Estimates for ideal, clean interfaces

## Nb (110) (Im-3m)/NiO (100) (Fm-3m) junction
ML-r2SCAN+rVV10 results
remark: this method failed a lab check: work of separation
work of separation: 1.4 J m-2